| Compound | Theory | Remark | Electron barrier from the first layer into the second [eV] |
|---|---|---|---|
| KNbO3/BaSnO3 interface, strained to KTaO3 (001) | an ML model of a dielectric-dependent hybrid + SOC | this method failed a lab check | 0.3 |
| BiSc0.75Al0.25O3/KTaO3 interface, strained to BaSnO3 (001) | an ML model of a dielectric-dependent hybrid + SOC | this method failed a lab check | -0.2 |
| Ca0.5Sr0.5HfO3/KNbO3 interface, strained to BaZr0.75Sn0.25O3 (001) | an ML model of a dielectric-dependent hybrid + SOC | this method failed a lab check | -3.0 |
| β-Al0.25In0.5Ga1.25O3/β-AlGaO3 on β-Ga2O3(001) | an ML model of a dielectric-dependent hybrid + SOC | this method failed a lab check | 1.1 |
| Ba0.5Pb0.5ZrO3/La0.5Y0.5Al0.5Lu0.5O3 on BaHf0.5Sn0.5O3(001) | an ML model of a dielectric-dependent hybrid + SOC | this method failed a lab check | 2.0 |
| CaSnO3/LaY0.25Lu0.75O3 interface, strained to BiInO3 (001) | an ML model of a dielectric-dependent hybrid + SOC | this method failed a lab check | 3.2 |
| La0.5Y0.5Al0.25Sc0.75O3/KNbO3 on K0.5Ag0.5NbO3(001) | an ML model of a dielectric-dependent hybrid + SOC | this method failed a lab check | -3.4 |
| Pb0.5Ca0.5TiO3/PbGe0.75Hf0.25O3 interface, strained to SrSnO3 (001) | an ML model of a dielectric-dependent hybrid + SOC | this method failed a lab check | 0.2 |